Surrogate-model predictions

* argutite (GeO2), Na-for-Ge substitution adjacent to an Al-for-Ge substitution (Na_Ge–Al_Ge): estimated DFT-HSE06 Eb (positive means attraction) for Al_Ge′ + Na_Ge^{•} → (Al_Ge-Na_Ge)^{×} 0.82 eV
* gallium nitride (GaN), Mo-for-Ga substitution adjacent to a Hf-for-Ga substitution (Mo_Ga–Hf_Ga): ML-DFT-HSE06 Eb (positive means attraction) for Fermi energy at mid-gap -0.22 eV